GdScO3 (gadolinium scandate) (space group Cm, no. 8)
functional: ML-r²SCAN
remark: without LO-TO splitting
maximum zone-center phonon frequency (no LO-TO splitting): 639 cm-1

Pd4La5 (space group P2_12_12, no. 18), (001) facet
functional: ML-r²SCAN
work function Φ: 2.65 eV

FeSrSbO6 (space group P312, no. 149), (2-1-12) facet
functional: ML-r²SCAN
E_surf: 0.94 J m-2

SbON (space group P2_1/c, no. 14), neutral antimony vacancy, Sb-rich
functional: ML-r²SCAN
defect formation enthalpy ΔH_f: 4.03 eV